Surrogate-model predictions

monoclinic HfO2 (P21/c), Be on Hf's site next to In on Hf's site by estimated HSE06 -> complex binding energy ((Be_Hf-In_Hf)^{0} from Be_Hf^{+} + In_Hf^{-}, positive = bound) 1.11 eV
α-Al2O3 (#167), nearest-neighbor Co_i–Li_Al pair by surrogate HSE06 -> complex binding energy (Fermi level at the conduction band minimum, positive = bound) -0.23 eV